* Mo(110) on Ta3N5(110) (pseudobrookite structure): ML-r2SCAN+rVV10 with HSE06 band edges electron barrier 0.33 eV